Formula; Symmetry; Functional; Splitting between the lowest and second-lowest conduction bands [eV]
monoclinic Lu3Te12Ir2Se3Cl9; C2/c; ML-r2SCAN+rVV10; 0.05